Surrogate-model predictions

| crystal | space group | system | method | remark | result |
|---|---|---|---|---|---|
| 2H-WS2 | P63/mmc, #194 | defect pair of an In-for-W substitution and an interstitial Ni atom | estimated HSE06 | shallow levels aren't counted | transition level above valence band (0/-1) 0.04 eV |
| zinc-blende AlAs | F-43m | Ti on Al's site next to a vacancy of Al | ML-HSE06 | shallow levels aren't counted | transition level above valence band (-2/-3) 1.96 eV |
| monoclinic HfO2 | P21/c | Li on Hf's site next to Si on O's site | ML-predicted HSE06 | shallow levels aren't counted | transition level above valence band (+3/+1) 2.37 eV |
| ZrSiO4 | I41/amd | C on O's site next to S on O's site | ML-HSE06 | shallow levels aren't counted | transition level above valence band (+2/+1) 2.91 eV |
| AlN | - | defect pair of a Mn-for-Al substitution and a Sc-for-Al substitution | ML-predicted HSE06 | shallow levels aren't counted | transition level above valence band (+2/+1) 0.65 eV |
| anatase TiO2 | - | defect pair of a B-for-Ti substitution and an interstitial Li atom | ML-predicted HSE06 | shallow levels aren't counted | transition level above valence band (+1/0) 0.84 eV |
| 2H-MoS2 | P63/mmc, #194 | defect pair of a Si-for-S substitution and a Ti-for-Mo substitution | ML-HSE06 | shallow levels aren't counted | transition level above valence band (-1/-2) 0.96 eV |
| C | Fd-3m, #227 | defect pair of As on a lattice site and an interstitial Na atom | ML-predicted HSE06 | shallow levels aren't counted | transition level above valence band (+1/0) 4.05 eV |